Machine-learning estimates for materials that may not exist (not calculations).

IrRh5TaV5 (P-1, no. 2), (112) surface plane; ML-DFT-PBEsol; surface energy per unit area: 2.68 J/m2
MgS6Sb2 (P321, no. 150), (0001) surface plane; ML-r2SCAN+rVV10; surface energy per unit area: 0.13 J/m2
F6InSc (R-3, no. 148), (0001) surface plane; ML-DFT-r2SCAN; surface energy per unit area: 0.85 J/m2
GdCoO2 (R-3m), (0001) surface; ML-r2SCAN+rVV10; surface energy per unit area: 1.34 J/m2